Surrogate-model predictions

At the surrogate r2SCAN+rVV10 level, C2/m NbTe2(20-1) on Cmc21 Mg2PN3(100) (remark: this method failed a lab check: work of separation) shows a work of separation of 0.52 J/m².

At the surrogate r2SCAN+rVV10 level, cubic strontium sulfide (100)/cubic TiPtSn(110) shows a work of separation of 1.08 J/m².

According to surrogate r2SCAN+rVV10, cubic lithium chloride (100)/tetragonal copper cadmium tin sulfide (001) has a work of separation of 0.26 J/m².

According to surrogate r2SCAN+rVV10, I4/mmm Cs2HgO2(110) on Pnma Nd2S3(101) has a work of separation of 0.88 J/m².

At the surrogate r2SCAN+rVV10 level, cubic LaMg(111)/tetragonal Mn2Au(001) shows a work of separation of 2.36 J/m².

At the surrogate r2SCAN+rVV10 level, trigonal Ag2BaS2(0001)/monoclinic bismuth vanadate (010) shows a work of separation of 0.63 J/m².

At the surrogate r2SCAN+rVV10 level, cubic TiRu(111)/cubic LaRh2(100) shows a work of separation of 3.84 J/m².

At the surrogate r2SCAN+rVV10 level, cubic zinc gallate (110)/cubic aluminum arsenide (110) shows a work of separation of 1.71 J/m².

At the surrogate r2SCAN+rVV10 level, hexagonal Ru7B3(10-10)/low-BaSi2O5(100) (remark: this method failed a lab check: work of separation) shows a work of separation of 1.31 J/m².

According to surrogate r2SCAN+rVV10, tetragonal iron platinum (001)/α-SrTa2O6(100) (remark: this method failed a lab check: work of separation) has a work of separation of 1.42 J/m².

At the surrogate r2SCAN+rVV10 level, δ-TaNi3(010)/tetragonal Hf2Ge(101) shows a work of separation of 4.32 J/m².

According to surrogate r2SCAN+rVV10, Fm-3m Yb(100) on P63/mmc Nb2GaC(0001) has a work of separation of 2.56 J/m².

According to surrogate r2SCAN+rVV10, P63/mmc PdTe(10-11) on P63/mmc ScTe(10-10) has a work of separation of 0.91 J/m².

According to surrogate r2SCAN+rVV10, cubic zirconium carbide (100)/face-centered cubic platinum(111) has a work of separation of 3.56 J/m².

According to surrogate r2SCAN+rVV10, hexagonal YCu5(11-21)/cubic MgPd(110) has a work of separation of 2.55 J/m².

According to surrogate r2SCAN+rVV10, P63/mmc V2AlC(0001) on Pm-3m ScPd3(111) has a work of separation of 4.7 J/m².